At the ML-r2SCAN+rVV10 level, BaMgLaBiO6 (P-1) shows a mean lattice thermal conductivity with one isotope of each element at 300 K by the Boltzmann equation in r2SCAN of 2.54 W/(m K).

At the ML-r2SCAN level, CaGeSi3O9 (P-6c2) (at 300 K) shows an isotopically pure lattice thermal conductivity of 5.3 W/(m K).

According to ML-r2SCAN, the thorium zirconium vanadium oxide ThZrV2O9 (P1) (temperature: 300 K) has an isotopically pure lattice thermal conductivity of 1.81 W/(m K).

According to ML-r2SCAN+rVV10, digallium trisulfide (C222) (temperature: 300) has a mean lattice thermal conductivity with one isotope of each element at 300 K by the Boltzmann equation in r2SCAN of 11.1 W/(m K).

At the ML-r2SCAN level, Al2GaCoTe2O12 (P42nm) (temperature: 300) shows a mean lattice thermal conductivity with one isotope of each element at 300 K by the Boltzmann equation in r2SCAN of 29.1 W/(m K).

According to ML-r2SCAN+rVV10, Sc4GeSe2Br2Cl2 (P2) (temperature: 300) has a mean lattice thermal conductivity with one isotope of each element at 300 K by the Boltzmann equation in r2SCAN of 3.08 W/(m K).

At the ML-r2SCAN level, C12H26S2 (P-1) shows a mean lattice thermal conductivity with one isotope of each element at 300 K by the Boltzmann equation in r2SCAN of 1.72 W/(m K).

At the ML-r2SCAN+rVV10 level, Ba2InSbSe5 (Cmc21) shows a mean lattice thermal conductivity with one isotope of each element at 300 K by the Boltzmann equation in r2SCAN of 0.99 W/(m K).

At the ML-r2SCAN level, Ti2Ga12Ni10SO35 (P31m) shows a mean lattice thermal conductivity with one isotope of each element at 300 K by the Boltzmann equation in r2SCAN of 11.3 W/(m K).

At the ML-r2SCAN level, Ag2TlBS4 (I-4) shows a mean lattice thermal conductivity with one isotope of each element at 300 K by the Boltzmann equation in r2SCAN of 0.54 W/(m K).

According to ML-r2SCAN, LiAlO2 (R-3m) (at 300 K) has an isotopically pure lattice thermal conductivity of 24.8 W/(m K).

At the ML-r2SCAN+U level, the bismuth nickel tantalum oxide BiNiTaO6 (P42nm) (temperature: 300 K) shows an isotopically pure lattice thermal conductivity of 8.2 W/(m K).

At the ML-r2SCAN+U level, FeSn(VO4)2 (Amm2) (temperature: 300 K) shows an isotopically pure lattice thermal conductivity of 6.2 W/(m K).

According to ML-r2SCAN+rVV10, Ca5GeTe6 (C2/m) (at 300 K) has an isotopically pure lattice thermal conductivity of 2.29 W/(m K).

At the ML-r2SCAN level, BiAg2Zn2V3O12 (I41/acd) (temperature: 300) shows a mean lattice thermal conductivity with one isotope of each element at 300 K by the Boltzmann equation in r2SCAN of 1.16 W/(m K).

At the ML-r2SCAN+rVV10 level, the magnesium cadmium zinc selenide MgCdZn2Se4 (I-42m) shows a mean lattice thermal conductivity with one isotope of each element at 300 K by the Boltzmann equation in r2SCAN of 7.2 W/(m K).

At the ML-r2SCAN level, the copper tin rhodium fluoride CuSnRhF6 (P42nm) (temperature: 300 K) shows an isotopically pure lattice thermal conductivity of 1.12 W/(m K).

At the ML-r2SCAN level, Dy8TeSe3S8 (P21212) shows a mean lattice thermal conductivity with one isotope of each element at 300 K by the Boltzmann equation in r2SCAN of 1.70 W/(m K).

At the ML-r2SCAN+rVV10 level, the gallium bismuth oxide GaBiO3 (C2/m) (temperature: 300 K) shows an isotopically pure lattice thermal conductivity of 3.7 W/(m K).

According to ML-r2SCAN, the titanium manganese cobalt germanide TiMnCoGe (F-43m) has a mean lattice thermal conductivity with one isotope of each element at 300 K by the Boltzmann equation in r2SCAN of 35 W/(m K).

According to ML-r2SCAN+rVV10, zinc-blende boron antimonide (temperature: 300) has a mean lattice thermal conductivity with one isotope of each element at 300 K by the Boltzmann equation in r2SCAN of 251 W/(m K).

According to ML-r2SCAN+rVV10, GeInSbS (R3m) (temperature: 300 K) has an isotopically pure lattice thermal conductivity of 6.6 W/(m K).

At the ML-r2SCAN level, the magnesium gold tin oxide MgAu2SnO4 (P2/m) (temperature: 300) shows a mean lattice thermal conductivity with one isotope of each element at 300 K by the Boltzmann equation in r2SCAN of 17.4 W/(m K).

At the ML-r2SCAN+rVV10 level, Li5Al3In2Si2Ge3Te20 (P1) (temperature: 300) shows a mean lattice thermal conductivity with one isotope of each element at 300 K by the Boltzmann equation in r2SCAN of 1.44 W/(m K).